Surrogate-model predictions

ML-estimated r2SCAN+rVV10 predicts that an Im-3m Nb(100)/F-43m CdS(110) stack (remark: this method failed a lab check: work of separation) has a work of separation of 2.33 J/m².
ML-estimated r2SCAN+rVV10 gives a R-3m LiRhO2(10-14)/F-43m InP(100) stack a work of separation of 1.69 J/m².
ML-estimated r2SCAN+rVV10 predicts that a P6/mmm TiB2(10-12)/Fm-3m Pt(100) stack has a work of separation of 5.55 J/m².
ML-estimated r2SCAN+rVV10 predicts that Pm-3m ThTe(110) on Fm-3m CaS(100) (remark: this method failed a lab check: work of separation) has a work of separation of 0.66 J/m².